formula	space group	functional	remark	first-order pressure coefficient of the electronic gap [meV/GPa]
GdI6KNa2	No. 5	ML-r2SCAN+rVV10	-	11
AgO4Se	No. 66	ML-r2SCAN	-	8
O5PbPr2	No. 55	ML-r2SCAN	4f levels left out	21